TaY on a-HfSiO$_{4}$, with 4.5 O/nm² at the interface was studied in ML-r2SCAN meta-GGA (remark: a learned potential made the glass), where its unrelaxed work of separation equals 2.55 J/m².

ScZr on a-SiO$_{2}$ was studied in ML-r2SCAN meta-GGA (remark: a learned potential made the glass), where its unrelaxed work of separation equals 3.51 J/m².

Within ML-r2SCAN meta-GGA, RuSr on a-SiO$_{2}$ (remark: a learned potential made the glass) is found to have a unrelaxed work of separation of 2.14 J/m².

Within ML-r2SCAN meta-GGA, largely disordered TlLa on a-Al$_{2}$O$_{3}$ (remark: a learned potential made the glass) is found to have a unrelaxed work of separation of 2.82 J/m².

Within ML-r2SCAN meta-GGA, Hf$_{3}$Mn on a-ZrO$_{2}$ (remark: a learned potential made the glass) is found to have a unrelaxed work of separation of 4.28 J/m².

Within ML-r2SCAN meta-GGA, SbPt on a-ZrO$_{2}$ (remark: a learned potential made the glass) is found to have a unrelaxed work of separation of 0.23 J/m².

Ti$_{3}$Zr on a-SiO$_{2}$ was studied in ML-r2SCAN meta-GGA (remark: a learned potential made the glass), where its unrelaxed work of separation equals 3.45 J/m².

Ni$_{3}$Au on a-Al$_{2}$O$_{3}$, with 7 O/nm² at the interface was studied in ML-r2SCAN meta-GGA (remark: a learned potential made the glass), where its unrelaxed work of separation equals 1.95 J/m².

Within ML-r2SCAN meta-GGA, Ir$_{3}$Nb on a-HfSiO$_{4}$ (remark: a learned potential made the glass) is found to have a unrelaxed work of separation of 1.44 J/m².

BaNb on amorphous HfSiO4 was studied in ML-r2SCAN meta-GGA (remark: a learned potential made the glass), where its unrelaxed work of separation equals 2.30 J/m².

largely disordered AgRe on a-ZrO$_{2}$ was studied in ML-r2SCAN meta-GGA (remark: a learned potential made the glass), where its unrelaxed work of separation equals 0.96 J/m².

Within ML-r2SCAN meta-GGA, Ta3Si on amorphous Al2O3 with 2 O/nm² between them (remark: a learned potential made the glass) is found to have a unrelaxed work of separation of 2.47 J/m².

Within ML-r2SCAN meta-GGA, PtZr on a-HfO$_{2}$ (remark: a learned potential made the glass) is found to have a unrelaxed work of separation of 3.24 J/m².

Within ML-r2SCAN meta-GGA, crystalline AlZn on a-HfO$_{2}$, with 4.5 O/nm² at the interface (remark: a learned potential made the glass) is found to have a unrelaxed work of separation of 3.41 J/m².

Within ML-r2SCAN meta-GGA, largely disordered Tl$_{3}$Hf on a-HfO$_{2}$, with 7 O/nm² at the interface (remark: a learned potential made the glass) is found to have a unrelaxed work of separation of 3.53 J/m².

Ta3Al on amorphous Al2O3 was studied in ML-r2SCAN meta-GGA (remark: a learned potential made the glass), where its unrelaxed work of separation equals 2.21 J/m².